# ML estimates for materials that may not exist

Se48Sb37In15 glass | ML-r2SCAN+rVV10 (remark: a learned potential made the glass) | average coordination number 3.0
non-crystalline Fe41Sn34Sb21Ge4 | ML-r2SCAN+rVV10 (remark: a learned potential made the glass) | average coordination number 8.5
non-crystalline Co62B26Nb12 | ML-DFT-r2SCAN (remark: a learned potential made the glass) | average coordination number 11.9
Ge35Te30Se28S7 glass | ML-r2SCAN+rVV10 (remark: a learned potential made the glass) | average coordination number 2.7
non-crystalline Co57Nb23Si11Hf9 | ML-DFT-r2SCAN (remark: a learned potential made the glass) | average coordination number 12.3
amorphous Ir82B11Zr7 | ML-DFT-r2SCAN (remark: a learned potential made the glass) | average coordination number 11.5
Se50Si31Te12S7 glass | ML-r2SCAN+rVV10 (remark: a learned potential made the glass) | average coordination number 2.6
amorphous Ni88N12 | ML-DFT-r2SCAN (remark: a learned potential made the glass) | average coordination number 11.5
Ge42Te39As19 glass | ML-r2SCAN+rVV10 (remark: a learned potential made the glass) | average coordination number 3.0
amorphous Zn19Se81 | ML-r2SCAN+rVV10 (remark: a learned potential made the glass) | average coordination number 2.6
non-crystalline Fe81P13Cr6 | ML-DFT-r2SCAN (remark: a learned potential made the glass) | average coordination number 12.5
non-crystalline Co72Hf18Ni7Al3 | ML-DFT-r2SCAN (remark: a learned potential made the glass) | average coordination number 12.4